Machine-learning estimates, not calculations

germanium, first-neighbour pair formed by Si occupying one Ge site and In at a site normally held by Ge / ML-HSE06 / association energy for In_Ge(-1) + Si_Ge(0) → In_Ge–Si_Ge(-1) 0 eV
monoclinic ZrO2, first-neighbour pair formed by a single Zr vacancy and an interstitial C atom / ML-predicted HSE06 / binding energy at E_F = the host's own trapped hole's level 1.33 eV